Machine-learning estimates, not calculations

I41md TaAs(101) on Fm-3m TaN(100); ML-predicted r2SCAN+rVV10; work of separation 2.3 J/m²
Pm-3m Ti3AlN(110) on F-43m InP(100); ML-predicted r2SCAN+rVV10 (remark: this method failed a lab check: work of separation); work of separation 3.7 J/m²
LaS(100) (Fm-3m)/Ba2PCl(10-14) (R-3m) stack; ML-predicted r2SCAN+rVV10 (remark: this method failed a lab check: work of separation); work of separation 0.6 J/m²
KBr(110) covered by Al(001); ML-predicted r2SCAN+rVV10 (remark: this method failed a lab check: a work of adhesion's change between two substrates); work of separation 0.3 J/m²
Al(111) (Fm-3m)/Ba3As14(010) (P2_1/c) stack; ML-predicted r2SCAN+rVV10 (remark: this method failed a lab check: work of separation); work of separation 0.7 J/m²
LaGa2(0001) (P6/mmm)/CoGa3(111) (P4_2/mnm) stack; ML-predicted r2SCAN+rVV10; work of separation 2.6 J/m²
Pt2B(0001) (P6_3/mmc)/ZrO2(210) (Pca2_1) stack; ML-predicted r2SCAN+rVV10 (remark: this method failed a lab check: work of separation); work of separation 1.4 J/m²
C2/m TiO(20-1) on Fm-3m SnF3(100); ML-predicted r2SCAN+rVV10 (remark: this method failed a lab check: work of separation); work of separation 2.2 J/m²